ML estimates for materials that may not exist.

Crystal	Theory	Result
Fm-3m K2PtCl6(110) on P3221 SiO2(10-10)	ML-r²SCAN+rVV10 with HSE06 band edges	valence band offset (K2PtCl6 relative to SiO2) 1.58 eV
P-3m1 La2O3 (0001)/C2/m Ga4GeO8 (20-1) junction	ML-r²SCAN+rVV10 with HSE06 band edges	valence band offset (La2O3 relative to Ga4GeO8) 2.05 eV
Fm-3m CaO (100)/I-42d MgSiAs2 (001) junction	ML-r²SCAN+rVV10 with HSE06 band edges	valence band offset (CaO relative to MgSiAs2) -1.31 eV
R-3m LaCuO2 (11-20)/I-42d CuGaSe2 (101) junction	ML-r²SCAN+rVV10 with HSE06 band edges	valence band offset (LaCuO2 relative to CuGaSe2) -0.89 eV
P6_3/mmc WSe2 (0001)/F-43m BP (110) junction	ML-r²SCAN+rVV10 with HSE06 band edges	valence band offset (WSe2 relative to BP) 0.71 eV
Fm-3m PbF2 (111)/Pnma Sr2Ge (001) junction	ML-r²SCAN+rVV10 with HSE06 band edges	valence band offset (PbF2 relative to Sr2Ge) -4.06 eV
Cmce P (010)/Fd-3m Ge (110) junction, coincidence cell 2	ML-r²SCAN+rVV10 with HSE06 band edges	valence band offset (P relative to Ge) 0.15 eV
Fm-3m LiI (100)/C2/c Bi2Se3O10 (100) junction, coincidence cell 2	ML-r²SCAN+rVV10 with HSE06 band edges	valence band offset (LiI relative to Bi2Se3O10) 2.59 eV
P2_1/c Ca3WO6 (010)/P6_3mc CdS (10-10) junction	ML-r²SCAN+rVV10 with HSE06 band edges	valence band offset (Ca3WO6 relative to CdS) -1.48 eV
P4mm BaTiO3 (100)/Fm-3m Xe (110) junction	ML-r²SCAN+rVV10 with HSE06 band edges	valence band offset (BaTiO3 relative to Xe) 1.08 eV
I23 Bi12GeO20 (100)/Pbca HfO2 (001) junction, coincidence cell 2	ML-r²SCAN+rVV10 with HSE06 band edges	valence band offset (Bi12GeO20 relative to HfO2) 0.93 eV
R-3c AlF3 (0001)/R-3c Ga2O3 (0001) junction, coincidence cell 2	ML-r²SCAN+rVV10 with HSE06 band edges	valence band offset (AlF3 relative to Ga2O3) -3.13 eV
Pmc21 AlGaN2(100) [wurtzite (11-20)] on F-43m AlP(110)	ML-r²SCAN+rVV10 with HSE06 band edges	valence band offset (AlGaN2 relative to AlP) -1.14 eV
P-3m1 CaZn2P2 (0001)/P6_3mc CdS (10-10) junction	ML-r²SCAN+rVV10 with HSE06 band edges	valence band offset (CaZn2P2 relative to CdS) 1.20 eV
Fm-3m AgCl(110) on F-43m AlAs(110), fit 2	ML-r²SCAN+rVV10 with HSE06 band edges	valence band offset (AgCl relative to AlAs) -1.57 eV
Cmc2_1 BaMgF4 (010)/Fd-3m Ge (110) junction, coincidence cell 2	ML-r²SCAN+rVV10 with HSE06 band edges	valence band offset (BaMgF4 relative to Ge) -6.27 eV